crystal, symmetry, theory, result
ordered SnTe₀.₂₅Se₁.₇₅, R3m, "ML-r2SCAN+rVV10, quasi-harmonic to first order", r²SCAN orientation-averaged coefficient of linear thermal expansion at 300 K 11.4 ppm/°C
ScTiCN, Amm2, ML-r2SCAN, average linear thermal expansivity at T = 300 K 7.2 ppm/°C
Au₂CuSr₃, Cmcm, "ML-r2SCAN, quasi-harmonic to first order", r²SCAN orientation-averaged coefficient of linear thermal expansion at 300 K 18.1 ppm/°C
CaGa₂O₆Si, P-1, "ML-r2SCAN, quasi-harmonic to first order", r²SCAN orientation-averaged coefficient of linear thermal expansion at 300 K 7.1 ppm/°C
PtSnGe, F-43m, "ML-r2SCAN, quasi-harmonic to first order", r²SCAN orientation-averaged coefficient of linear thermal expansion at 300 K 13.5 ppm/°C
antiperovskite CFe₃Ga, -, ML-r2SCAN, average linear thermal expansivity at T = 300 K 12.4 ppm/°C
Nb₃O₂V₃, Cmmm, ML-r2SCAN, average linear thermal expansivity at T = 300 K 6.5 ppm/°C
As₂GaNa₃, Ibam, "ML-r2SCAN+rVV10, quasi-harmonic to first order", r²SCAN orientation-averaged coefficient of linear thermal expansion at 300 K 26.6 ppm/°C
Ge₄Ni₁₅Pt, P4/mmm, "ML-r2SCAN, quasi-harmonic to first order", r²SCAN orientation-averaged coefficient of linear thermal expansion at 300 K 12.1 ppm/°C
BaGe₉LaTi₃, P4mm, "ML-r2SCAN, quasi-harmonic to first order", r²SCAN orientation-averaged coefficient of linear thermal expansion at 300 K 13.0 ppm/°C
Al₈Cu₂GaRh₂, P-6m2, "ML-r2SCAN, quasi-harmonic to first order", r²SCAN orientation-averaged coefficient of linear thermal expansion at 300 K 11.7 ppm/°C
Zn2Fe7Ni9Rh4, R3, ML-r2SCAN, average linear thermal expansivity at T = 300 K 10.8 ppm/°C